Surrogate-model predictions

## bixbyite scandium oxide, Fᵢ diffusion, singly positive
ML-predicted HSE results
migration barrier: 2.72 eV

## AlN (aluminum nitride), Niᵢ diffusion, singly positive
ML-estimated HSE results
migration barrier: 1.02 eV

## HfZrO4 (Pc), Ta migration by the interstitial mechanism, ordered ferroelectric, charge +1
ML-HSE results
migration barrier: 2.1 eV

## rutile germanium dioxide, Nᵢ diffusion, triply positive
ML-r²SCAN results
migration barrier: 1.16 eV

## polar orthorhombic hafnium oxide, Cᵢ diffusion, doubly positive
ML-estimated r²SCAN results
migration barrier: 1.13 eV

## β-silicon nitride, Bᵢ diffusion, triply positive
ML-predicted r²SCAN results
migration barrier: 0.65 eV

## ZnTe (F-43m), Mn migration by the interstitial mechanism, zinc-blende, charge +2
estimated HSE results
migration barrier: 0.66 eV

## diamond-cubic carbon, Coᵢ diffusion, triply positive
ML-predicted r²SCAN results
migration barrier: 2.17 eV

## cuprite cuprous oxide, Ruᵢ diffusion, singly positive
surrogate r²SCAN results
migration barrier: 0.88 eV

## InP (indium phosphide), chlorine–vacancy pair moving on the phosphorus sublattice, singly positive
estimated r²SCAN results
migration barrier: 2.19 eV

## anatase titanium dioxide, iron–vacancy pair moving on the titanium sublattice, net charge 0
estimated r²SCAN results
migration barrier: 2.37 eV

## 3C-silicon carbide, Wᵢ diffusion, triply positive
ML-HSE results
migration barrier: 2.41 eV

## TaN (P-6m2), Ge migration by the vacancy mechanism, WC-type, on N's site, paired with a vacancy of N
ML-predicted r²SCAN results
migration barrier: 5.09 eV

## GaSb (F-43m), Ar migration by the interstitial mechanism, zinc-blende, charge 0
ML-estimated HSE results
migration barrier: 1 eV

## bulk 2H-molybdenum disulfide, Oᵢ diffusion, net charge 0
ML-r²SCAN results
migration barrier: 1.5 eV

## ZnSe (F-43m), Ta migration by the interstitial mechanism, zinc-blende, charge +1
surrogate r²SCAN results
migration barrier: 1 eV

## ZnO (zinc oxide), selenium–vacancy pair moving on the oxygen sublattice, doubly positive
estimated r²SCAN results
migration barrier: 1.74 eV

## ZrO2 (P42/nmc), C migration by the interstitial mechanism, tetragonal, charge +2
ML-r²SCAN results
migration barrier: 1.21 eV

## rhombohedral lithium tantalate, Inᵢ diffusion, triply positive
ML-r²SCAN results
migration barrier: 2.11 eV

## Nb (Im-3m), Ag migration by the vacancy mechanism, bcc, on Nb's site, paired with a vacancy of Nb
ML-predicted r²SCAN results
migration barrier: 1.04 eV

## zircon-type ZrSiO₄, gallium–vacancy pair moving on the oxygen sublattice, singly positive
ML-estimated r²SCAN results
migration barrier: 3.27 eV

## GaAs (gallium arsenide), Hfᵢ diffusion, singly positive
surrogate r²SCAN results
migration barrier: 1.99 eV

## ZnS (F-43m), Ru migration by the interstitial mechanism, zinc-blende, charge 0
ML-r²SCAN results
migration barrier: 1.01 eV

## GaN (gallium nitride), Wᵢ diffusion, net charge 0
estimated HSE results
migration barrier: 1.55 eV

## bixbyite indium oxide, nitrogen–vacancy pair moving on the oxygen sublattice, triply positive
estimated r²SCAN results
migration barrier: 1.48 eV

## Cu (Fm-3m), O migration by the vacancy mechanism, fcc, on Cu's site, paired with a vacancy of Cu
surrogate r²SCAN results
migration barrier: 0.64 eV

## rhombohedral yttrium oxyfluoride, Nᵢ diffusion, triply positive
estimated r²SCAN results
migration barrier: 1.19 eV

## SiGe (F-43m), Al migration by the interstitial mechanism, ordered zinc-blende, charge +3
ML-r²SCAN results
migration barrier: 0.85 eV

## wurtzite beryllium oxide, phosphorus–vacancy pair moving on the oxygen sublattice, singly negative
ML-estimated r²SCAN results
migration barrier: 4.92 eV

## rock-salt titanium carbide, tungsten–vacancy pair moving on the titanium sublattice
estimated r²SCAN results
migration barrier: 5.57 eV

## GaP (gallium phosphide), Reᵢ diffusion, singly positive
ML-predicted r²SCAN results
migration barrier: 1 eV

## θ-alumina, Taᵢ diffusion, net charge +4
surrogate r²SCAN results
migration barrier: 1.84 eV